Machine-learning estimates, not calculations

Crystal & Method & Remark & Work of separation per unit area [J/m2] \\
\hline
potassium hexachloropalladate(IV) (111) [Fm$\bar{3}$m] deposited on magnesium fluoride (110) [P4$_2$/mnm] & estimated r²SCAN+rVV10 & - & 0.29 \\
tantalum ditelluride (20$\bar{1}$) [C2/m] deposited on neodymium aluminate (0001) [R$\bar{3}$c] & estimated r²SCAN+rVV10 & this method failed a lab check: work of separation & 0.44 \\